Surrogate-model predictions

Q: What does ML-predicted r2SCAN+rVV10 give for P63/mmc Ti(0001) on Pm-3m CoGa(111)?
A: The ideal work of separation is 5.19 J m⁻².

Q: What does ML-predicted r2SCAN+rVV10 give for Fdd2 Y3Ge5(001) on Cmcm YGe3(010)?
A: The ideal work of separation is 2.25 J m⁻².

Task: estimate the ML-predicted r2SCAN+rVV10 result for Ca(111) on Pd2Si(0001) (Fe2P structure) (remark: this method has passed no lab check, and failed one on pairs that react).
Answer: ideal work of separation 2.25 J m⁻²

Q: What does ML-predicted r2SCAN+rVV10 give for cubic NaBr(110) on cubic ZrO2(110)?
A: The ideal work of separation is 0.51 J m⁻².

Q: What does ML-predicted r2SCAN+rVV10 give for hexagonal Co(0001) on cubic RbCaF3(100) (remark: this method failed a lab check: work of separation)?
A: The ideal work of separation is 0.51 J m⁻².

Q: What does ML-predicted r2SCAN+rVV10 give for α-Pt2Si(112) on hexagonal HfB2(0001)?
A: The ideal work of separation is 4.99 J m⁻².

Task: estimate the ML-predicted r2SCAN+rVV10 result for R-3m Y2C(10-14) on Cmce CoGe2(111).
Answer: ideal work of separation 2.59 J m⁻²

Q: What does ML-predicted r2SCAN+rVV10 give for P-3m1 CaMg2Bi2(0001) on F-43m CuI(110)?
A: The ideal work of separation is 0.48 J m⁻².